Surrogate-model predictions

ferroelectric orthorhombic hafnium oxide, Ta–W complex (Ta_Hf–W_Hf) | ML-HSE06 | binding energy (positive if they attract) (Ta_Hf(-3) + W_Hf(-4) → Ta_Hf–W_Hf(-7)): -0.73 eV
4H-SiC in P63mc, Ba on C's site next to N on C's site | ML-HSE06 | binding energy (positive if they attract) (Ba_C(-2) + N_C(+1) → Ba_C–N_C(-1)): 1.4 eV